* Eu₆PtS₁₂ (R-3): ML-r2SCAN meta-GGA predicted SOC-corrected band gap 0.00 eV
* MgNiBi (P6₃mc): ML-HSE06 hybrid DFT predicted SOC-corrected band gap 0.00 eV
* HfAl₇ (Fm-3m): ML-r2SCAN meta-GGA predicted SOC-corrected band gap 0.00 eV
* Cu3Ir3Sn2Si (P-62m): ML-r2SCAN meta-GGA predicted SOC-corrected band gap 0.00 eV
* Ge2Se3 (R3m): ML-r2SCAN meta-GGA predicted SOC-corrected band gap 0.01 eV
* RbGe₃BiI₄Cl₆ (P312): ML-r2SCAN+U+rVV10 predicted SOC-corrected band gap 2.00 eV
* Na₂TlMnO₄ (P2/m): ML-r2SCAN+U predicted SOC-corrected band gap 0.90 eV
* MgCdS₂ (R3m): ML-HSE06 hybrid DFT predicted SOC-corrected band gap 2.92 eV
* BaNpF6 (Fm-3m): ML-r2SCAN meta-GGA predicted SOC-corrected band gap 1.91 eV
* Pd9Ge2Sb (P4/mmm): ML-r2SCAN meta-GGA predicted SOC-corrected band gap 0.00 eV
* K4TlSn2BiF12 (P21/m): ML-HSE06 hybrid DFT predicted SOC-corrected band gap 3.57 eV
* C₅H₉N₂O₈Am (C222₁): ML-r2SCAN+rVV10 predicted SOC-corrected band gap 0.80 eV
* Mg₃Nb₄O₁₂F₂ (P2₁/c): ML-HSE06 hybrid DFT predicted SOC-corrected band gap 4.80 eV
* CuAc3Fe2O9 (P-3m1): ML-r2SCAN+U predicted SOC-corrected band gap 0.09 eV
* HgPaF7 (P21/m): ML-r2SCAN meta-GGA predicted SOC-corrected band gap 3.49 eV
* CsHMn2O6F2 (C2/c): ML-HSE06 hybrid DFT predicted SOC-corrected band gap 2.97 eV